README: all listed values are machine-learned estimates of what the stated method would give and should not be cited as calculations or measurements. Some random noise has been added.

When a pair of adjacent defects in HfSiO4 comprising an extra Al atom between lattice sites and a single Nb atom replacing Si (remark: all defects neutral) is treated with ML-predicted HSE06, the binding energy is 0.17 eV.
Note on an adsorbed Cr atom in the first coordination shell of substitutional Bi on the S site in monolayer MoS2: binding energy (drop in energy from two distant neutral defects to one neutral pair) with ML-predicted HSE06 is 1.6 eV.
With the ML-predicted HSE06 functional, the neutral-pair binding energy (positive when the pair is more stable than its separate neutral parts) for a single Be atom replacing B directly beside the Ge_B substitutional defect in BN (F-43m) works out to 5.1 eV.
Evaluating the neutral-pair binding energy for vanadium substituting for Mo directly beside one F atom in place of a host Se atom in monolayer MoSe2 with ML-predicted HSE06 gives about 1.52 eV.
